Estimated by a model fitted to DFT

InGaZnO4 (P2/m), (Mn_Zn + Al_Zn) complex, compositionally ordered alloy; ML-HSE06; pairing energy for EF at midgap (> 0 is attractive): 0.05 eV
alpha-Ge, (Zn_Ge + S_Ge) complex; surrogate HSE06; pairing energy for EF at the VBM (> 0 is attractive): 1.73 eV